Machine-learning estimates, not calculations

trigonal thulium oxysulfide (01-11)/rhombohedral KLaO$_2$(10-14) interface | surrogate r²SCAN+rVV10 | interfacial work of separation: 0.95 J/m^2